Machine-learning estimates, not calculations

ML-estimated r²SCAN+rVV10 gives Fm-3m VH2(111) on Fm-3m TaN(100) a work of separation W_sep of 2.35 J/m². ML-estimated r²SCAN+rVV10 predicts that cubic YMg (110) deposited on cubic ScPtSb (110) (remark: this method failed a lab check: work of separation) has a work of separation W_sep of 2.17 J/m². ML-estimated r²SCAN+rVV10 gives trigonal IrGe4 (0001) deposited on cubic YB12 (111) a work of separation W_sep of 2.97 J/m². ML-estimated r²SCAN+rVV10 predicts that Fd-3m YRh2(111) on Pm-3m NbRh3(100) has a work of separation W_sep of 4.05 J/m². ML-estimated r²SCAN+rVV10 gives Rh (111) on a LiTaO3 (11−20) substrate (remark: this method failed a lab check: a work of adhesion's change between two substrates) a work of separation W_sep of 1.34 J/m². ML-estimated r²SCAN+rVV10 gives cubic BaSnO3 (100) deposited on cubic LiCl (100) a work of separation W_sep of 0.71 J/m². ML-estimated r²SCAN+rVV10 predicts that Fm-3m BaF2(111) on P63/mmc Zr2N2S(0001) has a work of separation W_sep of 0.55 J/m². ML-estimated r²SCAN+rVV10 predicts that bcc Nb (111) deposited on hexagonal Sc5Ge3 (0001) has a work of separation W_sep of 3.69 J/m². ML-estimated r²SCAN+rVV10 gives CrB-type TaB (010) deposited on hexagonal Zr5Si3 (10-10) a work of separation W_sep of 4.69 J/m². ML-estimated r²SCAN+rVV10 predicts that Pb(001) on NbC(001) (rock salt structure) (remark: this method has passed no lab check, and failed one on pairs that react) has a work of separation W_sep of 0.91 J/m². ML-estimated r²SCAN+rVV10 predicts that cubic AuZn (110) deposited on tetragonal La2O2Te (103) (remark: this method failed a lab check: work of separation) has a work of separation W_sep of 1.09 J/m². ML-estimated r²SCAN+rVV10 predicts that orthorhombic CaAg (111) deposited on orthorhombic YGe (010) has a work of separation W_sep of 1.62 J/m². ML-estimated r²SCAN+rVV10 predicts that cubic LaSn3 (100) deposited on tetragonal SnO (001) (remark: this method failed a lab check: work of separation) has a work of separation W_sep of 0.73 J/m². ML-estimated r²SCAN+rVV10 predicts that hexagonal Co (0001) deposited on cubic Li3Sb (100) (remark: this method failed a lab check: work of separation) has a work of separation W_sep of 1.47 J/m². ML-estimated r²SCAN+rVV10 gives monoclinic Pt3Si (11-1) deposited on orthorhombic LaGaO3 (110) (remark: this method failed a lab check: work of separation) a work of separation W_sep of 1.47 J/m². ML-estimated r²SCAN+rVV10 gives hexagonal MoC (11-20) deposited on cubic AlP (111)A (remark: this method failed a lab check: work of separation) a work of separation W_sep of 2.22 J/m².